According to ML-r2SCAN, a film of YB12 on diamond(110) has an interface energy of 3.53 J/m².
At the ML-r²SCAN+U level, AgZnVF6 in P-31c shows a mean electron effective mass of 26.9 m_e.
At the ML-HSE06 + SOC level, GaSb/In0.25Al0.75As0.875Sb0.125 on In0.75Al0.25As(001) (remark: this method failed a lab check) shows a hole barrier from the first layer into the second of 0.88 eV.
At the ML-r2SCAN level, the (1 1 0) Y7Nb2FeCo4Pd24 surface in P4/mmm shows a work function of 4.04 eV.
At the ML-DD-r²SCANH with spin-orbit coupling level, Na2Si2O5 in Pbcn shows a predicted band gap of 9.18 eV.
At the ML-r2SCAN level, the (1 0 0) NiMgGaPd3 surface in C2 shows a work function of 4.40 eV.
According to ML-r²SCAN+rVV10, Mg2GeO4(111) on Pr2O2Te(103), lattice match 2 (remark: this method failed a lab check) has a work of separation of 1.89 J/m².
According to ML-r2SCAN, amorphous Si0.65Al0.28Ti0.07O1.49N0.24 (remark: a learned potential made the glass) has a predicted gap with tail states of 2.53 eV.